Ba2NBr / ML-estimated ionization energy / 2.11 electron volts